Within ML-r2SCAN meta-GGA, Zr4AgI in P4/mmm is found to have a hydrostatic bulk modulus of 68 GPa.
Within ML-r2SCAN meta-GGA, ScPt2As in P63/mmc is found to have a hydrostatic bulk modulus of 160 GPa.
Within ML-r2SCAN meta-GGA, Zr6RuSb2 in P212121 is found to have a hydrostatic bulk modulus of 118 GPa.
Within ML-r2SCAN meta-GGA, BaAg2Se2 in P1 is found to have a hydrostatic bulk modulus of 41 GPa.